Machine-learning estimates, not calculations

ML-estimated r²SCAN+rVV10 predicts that Mo-ended Mo3Si(110) with a RuAl(110) overlayer (remark: this method has passed no lab check, and failed one on pairs that react) has a work of separation of 4.39 J/m².

ML-estimated r²SCAN+rVV10 predicts that the rhombohedral NaYS2(0001)/orthorhombic BaCu2S2(100) interface has a work of separation of 1.13 J/m².